Surrogate-model predictions

With surrogate r2SCAN+rVV10, we obtain for the tetragonal ZrSiO₄(110)/tetragonal RbN₃(001) interface an ideal work of separation (W_sep) of 0.61 J m-2.
Calculations on the tetragonal MoSi₂(110)/hexagonal NbAu₂(112̄0) interface with surrogate r2SCAN+rVV10 yield an ideal work of separation (W_sep) of 3.6 J m-2.
Calculations on the orthorhombic PdGe(101)/orthorhombic YSi(111) interface with surrogate r2SCAN+rVV10 yield an ideal work of separation (W_sep) of 2.23 J m-2.
Calculations on the cubic LaPd₃(100)/cubic InTe(110) interface with surrogate r2SCAN+rVV10 yield an ideal work of separation (W_sep) of 2.25 J m-2.
With surrogate r2SCAN+rVV10, we obtain for the hexagonal Ti₂GaC(0001)/rhombohedral LaAlO₃(101̄4) interface (remark: this method failed a lab check: work of separation) an ideal work of separation (W_sep) of 2.48 J m-2.
With surrogate r2SCAN+rVV10, we obtain for the cubic ZrB₁₂(111)/cubic TmAu(111) interface an ideal work of separation (W_sep) of 3.67 J m-2.
With surrogate r2SCAN+rVV10, we obtain for the cubic PrMg(110)/hexagonal WC(112̄0) interface an ideal work of separation (W_sep) of 3.14 J m-2.
With surrogate r2SCAN+rVV10, we obtain for Ba(110) on YF3(111) (β-YF3 structure) (remark: this method failed a lab check: a work of adhesion's change between two substrates) a separation work of 0.75 J m-2.
Calculations on the hexagonal ScB₂(101̄1)/hexagonal Nb₃Se₄(101̄0) interface with surrogate r2SCAN+rVV10 yield an ideal work of separation (W_sep) of 1.68 J m-2.
Calculations on the monoclinic Ir₄Si₅(101̄)/tetragonal TiAl(101) interface with surrogate r2SCAN+rVV10 yield an ideal work of separation (W_sep) of 3.65 J m-2.
Calculations on the tetragonal CuAu(001)/orthorhombic BaCu₂S₂(100) interface with surrogate r2SCAN+rVV10 (remark: this method failed a lab check: work of separation) yield an ideal work of separation (W_sep) of 2.41 J m-2.
Calculations on the tetragonal FePt(101)/cubic PrMg(111) interface with surrogate r2SCAN+rVV10 yield an ideal work of separation (W_sep) of 3.41 J m-2.
With surrogate r2SCAN+rVV10, we obtain for Fm-3m BaSe(100) on P212121 Ag2GeO3(001) an ideal work of separation (W_sep) of 1.16 J m-2.
With surrogate r2SCAN+rVV10, we obtain for the cubic K₂Te(110)/cubic CdTe(110) interface an ideal work of separation (W_sep) of 0.43 J m-2.
Calculations on Pnma Ni3B(001) on Fm-3m CaS(100) with surrogate r2SCAN+rVV10 (remark: this method failed a lab check: work of separation) yield an ideal work of separation (W_sep) of 1.67 J m-2.
Calculations on the hexagonal ThNi₂(101̄1)/tetragonal HfH₂(112) interface with surrogate r2SCAN+rVV10 yield an ideal work of separation (W_sep) of 2.44 J m-2.
With surrogate r2SCAN+rVV10, we obtain for the hexagonal Zr₃Al₃C₅(0001)/cubic LaS(100) interface an ideal work of separation (W_sep) of 1.6 J m-2.
With surrogate r2SCAN+rVV10, we obtain for Fm-3m Au(111) on Fm-3m Co2FeAl(110) an ideal work of separation (W_sep) of 3.04 J m-2.
Calculations on the cubic Nb₃Ge(100)/orthorhombic ScGe₂(010) interface with surrogate r2SCAN+rVV10 yield an ideal work of separation (W_sep) of 3.47 J m-2.
Calculations on TiN(001)/YVO₄(100) with surrogate r2SCAN+rVV10 (remark: this method failed a lab check: a work of adhesion's change between two substrates) yield a separation work of 1.16 J m-2.
With surrogate r2SCAN+rVV10, we obtain for the tetragonal Ga₂AsP(001) [zincblende (100)]/hexagonal PbI₂(0001) interface an ideal work of separation (W_sep) of 0.23 J m-2.
Calculations on the cubic MgPd(100)/orthorhombic Cu₂MgSiS₄(010) interface with surrogate r2SCAN+rVV10 (remark: this method failed a lab check: work of separation) yield an ideal work of separation (W_sep) of 1.21 J m-2.
Calculations on the rhombohedral KLaO₂(101̄4)/cubic NaI(100) interface with surrogate r2SCAN+rVV10 yield an ideal work of separation (W_sep) of 0.4 J m-2.
Calculations on the cubic CoSi(100)/cubic Ni(100) interface with surrogate r2SCAN+rVV10 yield an ideal work of separation (W_sep) of 3.99 J m-2.
Calculations on the tetragonal Nb₅Se₄(110)/trigonal MgBr₂(0001) interface with surrogate r2SCAN+rVV10 (remark: this method failed a lab check: work of separation) yield an ideal work of separation (W_sep) of 0.19 J m-2.
Calculations on the orthorhombic ZrTe₅(010)/rhombohedral KErS₂(0001) interface with surrogate r2SCAN+rVV10 (remark: this method failed a lab check: work of separation) yield an ideal work of separation (W_sep) of 0.31 J m-2.
Calculations on the cubic Co(110)/rhombohedral Ba₃Nb₂O₈(0001) interface with surrogate r2SCAN+rVV10 (remark: this method failed a lab check: work of separation) yield an ideal work of separation (W_sep) of 0.35 J m-2.
With surrogate r2SCAN+rVV10, we obtain for Os(0001)/Bi₂O₃(1̄01) (remark: this method failed a lab check: a work of adhesion's change between two substrates) a separation work of 1.55 J m-2.
With surrogate r2SCAN+rVV10, we obtain for the tetragonal CuBSe₂(103)/orthorhombic CaPtO₃(001) interface an ideal work of separation (W_sep) of 1.09 J m-2.
Calculations on the orthorhombic Ti₃B₄(001)/monoclinic AlNbO₄(110) interface with surrogate r2SCAN+rVV10 (remark: this method failed a lab check: work of separation) yield an ideal work of separation (W_sep) of 2.05 J m-2.
With surrogate r2SCAN+rVV10, we obtain for the cubic NdHg(110)/rhombohedral NaScO₂(101̄1) interface (remark: this method failed a lab check: work of separation) an ideal work of separation (W_sep) of 1.24 J m-2.
Calculations on the cubic YPt₂(110)/cubic GaN(110) interface with surrogate r2SCAN+rVV10 (remark: this method failed a lab check: work of separation) yield an ideal work of separation (W_sep) of 2.61 J m-2.